Surrogate-model predictions

Pnma Ni2Si(101) on a Fm-3m Au(111) substrate was studied in surrogate r²SCAN+rVV10, where its work of separation equals 2.71 J/m².
Within surrogate r²SCAN+rVV10, R-3c LaAlO3(10-14) on a R-3c NdAlO3(10-14) substrate is found to have a work of separation of 3.67 J/m².
Within surrogate r²SCAN+rVV10, P63/mmc WB2(0001) on a Fm-3m CaF2(111) substrate (remark: this method failed a lab check: work of separation) is found to have a work of separation of 0.56 J/m².
Pm-3m TaIr3(111) on a R-3c GaF3(0001) substrate was studied in surrogate r²SCAN+rVV10 (remark: this method failed a lab check: work of separation), where its work of separation equals 1.92 J/m².
Within surrogate r²SCAN+rVV10, Pm-3m VRh3(111) on Pm-3m ZrRh3(111) is found to have a work of separation of 5.38 J/m².
P63/mmc NbSe2(0001) on a C2/m Lu2Si2O7(110) substrate was studied in surrogate r²SCAN+rVV10 (remark: this method failed a lab check: work of separation), where its work of separation equals 0.35 J/m².
Within surrogate r²SCAN+rVV10, Ccce AuSn4(001) on Ibam SiS2(010) (remark: this method failed a lab check: work of separation) is found to have a work of separation of 0.22 J/m².
P-62m TaN(10-11) on a Fm-3m ZrO2(110) substrate was studied in surrogate r²SCAN+rVV10 (remark: this method failed a lab check: work of separation), where its work of separation equals 2.15 J/m².
Within surrogate r²SCAN+rVV10, Fd-3m NdMg2(111) on a Pmc21 AlGaN2(110) [wurtzite (10-10)] substrate (remark: this method failed a lab check: work of separation) is found to have a work of separation of 2.62 J/m².
Within surrogate r²SCAN+rVV10, Cmcm ZrTe5(010) on a P63/mmc InSe(0001) substrate (remark: this method failed a lab check: work of separation) is found to have a work of separation of 0.19 J/m².
Within surrogate r²SCAN+rVV10, Im-3m Ra(100) on P6/mmm HfB2(11-20) is found to have a work of separation of 1.96 J/m².
Within surrogate r²SCAN+rVV10, Fm-3m Cu(111) on an I4/mmm Bi2O2Te(112) substrate (remark: this method failed a lab check: work of separation) is found to have a work of separation of 1.25 J/m².